Values estimated by a neural network for real and hypothetical materials (not calculations):

ML-r²SCAN predicts that Th6MoIn5 (P2/m) has a reflectance (450 nm) of 59.8 %.
ML-r²SCAN predicts that Nb16Cu4Te4CN7 (P4/mmm) has a reflectance (450 nm) of 52.5 %.
ML-r²SCAN gives BaCoAgSb (R3m) a reflectance (450 nm) of 34.6 %.
ML-r²SCAN gives Ni3Sc2 (P63/mmc) a reflectance (450 nm) of 54.8 %.
ML-r²SCAN predicts that Ca2La4Al5Ag2Ru2 (R-3m) has a reflectance (450 nm) of 52.4 %.
ML-r²SCAN gives Sr2NiSN (P21/m) a reflectance (450 nm) of 22.4 %.
ML-r²SCAN gives La4B3C4 (P-1) a reflectance (450 nm) of 30.7 %.
ML-r²SCAN gives Ca4ScLi3N8 (R-3m) a reflectance (450 nm) of 21.9 %.
ML-r²SCAN gives MgGa2Te (P4/mmm) a reflectance (450 nm) of 66.2 %.
ML-r²SCAN predicts that Sr2Sm3Mn6AgGe9 (Pca21) has a reflectance (450 nm) of 45.8 %.
ML-r²SCAN gives Sr2Ni2Rh (Immm) a reflectance (450 nm) of 51.0 %.
ML-r²SCAN predicts that Al8Zn3CuPt4 (R3m) has a reflectance (450 nm) of 49.7 %.